Properties predicted by machine learning for possibly hypothetical materials (not first-principles results):

We ran ML-r2SCAN meta-GGA on a-SiO$_{2}$/(Ho,In)O$_{x}$/a-HfO$_{2}$ (Ho:In = 50:50 in the interlayer) (remark: a learned potential made the glass; this method failed a lab check; the HfO2 is largely crystalline) and found that its threshold shift is -0.23 V.

We ran ML-r2SCAN meta-GGA on amorphous SiO2/HfO2 with an oxide layer of 75% Ga and 25% Y (remark: a learned potential made the glass; this method failed a lab check; the HfO2 is largely crystalline) and found that its threshold shift is -0.03 V.

We ran ML-r2SCAN meta-GGA on amorphous SiO2/HfO2 with an oxide layer of 50% Mo and 50% Ca (remark: a learned potential made the glass; this method failed a lab check; the HfO2 is largely crystalline) and found that its threshold shift is -0.52 V.

We ran ML-r2SCAN meta-GGA on a-SiO$_{2}$/(Ge,Y)O$_{x}$/a-HfO$_{2}$ (Ge:Y = 50:50 in the interlayer) (remark: a learned potential made the glass; this method failed a lab check; the HfO2 is largely crystalline) and found that its threshold shift is -0.19 V.

We ran ML-r2SCAN meta-GGA on a-SiO$_{2}$/(B,Na)O$_{x}$/a-HfO$_{2}$ (B:Na = 75:25 in the interlayer) (remark: a learned potential made the glass; this method failed a lab check; the HfO2 is largely crystalline) and found that its threshold shift is -0.79 V.

We ran ML-r2SCAN meta-GGA on a-SiO$_{2}$/(P,W)O$_{x}$/a-HfO$_{2}$ (P:W = 50:50 in the interlayer) (remark: a learned potential made the glass; this method failed a lab check; the HfO2 is largely crystalline) and found that its threshold shift is -0.35 V.

We ran ML-r2SCAN meta-GGA on a-SiO$_{2}$/(Po,Tm)O$_{x}$/a-HfO$_{2}$ (Po:Tm = 75:25 in the interlayer) (remark: a learned potential made the glass; this method failed a lab check; the HfO2 is largely crystalline) and found that its threshold shift is -0.78 V.

We ran ML-r2SCAN meta-GGA on a-SiO$_{2}$/(Tc,Ti)O$_{x}$/a-HfO$_{2}$ (Tc:Ti = 50:50 in the interlayer) (remark: a learned potential made the glass; this method failed a lab check; the HfO2 is largely crystalline) and found that its threshold shift is -0.22 V.

When amorphous SiO2/HfO2 with an oxide layer of 75% Pa and 25% B is calculated with ML-r2SCAN meta-GGA (remark: a learned potential made the glass; this method failed a lab check; the HfO2 is largely crystalline), the threshold shift is -0.23 V.

When amorphous SiO2/HfO2 with an oxide layer of P, at 3.6×10¹⁴ cations/cm² is calculated with ML-r2SCAN meta-GGA (remark: a learned potential made the glass; this method failed a lab check; the HfO2 is largely crystalline), the threshold shift is -0.48 V.

When a-SiO$_{2}$/(Ac,Mo)O$_{x}$/a-HfO$_{2}$ (Ac:Mo = 50:50 in the interlayer) is calculated with ML-r2SCAN meta-GGA (remark: a learned potential made the glass; this method failed a lab check; the HfO2 is largely crystalline), the threshold shift is -0.46 V.

When a-SiO$_{2}$/(Be,Rb)O$_{x}$/a-HfO$_{2}$ (Be:Rb = 75:25 in the interlayer) is calculated with ML-r2SCAN meta-GGA (remark: a learned potential made the glass; this method failed a lab check; the HfO2 is largely crystalline), the threshold shift is -0.56 V.

When amorphous SiO2/HfO2 with an oxide layer of 75% Tb and 25% Sn is calculated with ML-r2SCAN meta-GGA (remark: a learned potential made the glass; this method failed a lab check; the HfO2 is largely crystalline), the threshold shift is -0.33 V.

We ran ML-r2SCAN meta-GGA on a-SiO$_{2}$/(Al,Ba)O$_{x}$/a-HfO$_{2}$ (Al:Ba = 50:50 in the interlayer) (remark: a learned potential made the glass; this method failed a lab check; the HfO2 is largely crystalline) and found that its threshold shift is -0.74 V.

When a-SiO$_{2}$/(Ti,Ga)O$_{x}$/a-HfO$_{2}$ (Ti:Ga = 75:25 in the interlayer) is calculated with ML-r2SCAN meta-GGA (remark: a learned potential made the glass; this method failed a lab check; the HfO2 is largely crystalline), the threshold shift is -0.01 V.

When a-SiO$_{2}$/(Be,Ge)O$_{x}$/a-HfO$_{2}$ (Be:Ge = 75:25 in the interlayer) is calculated with ML-r2SCAN meta-GGA (remark: a learned potential made the glass; this method failed a lab check; the HfO2 is largely crystalline), the threshold shift is 0.13 V.